Compound	Functional	Electron Schottky barrier [eV]
Ir(001) on LiYF4(112)	ML-r2SCAN+rVV10 with HSE06 band edges	4.86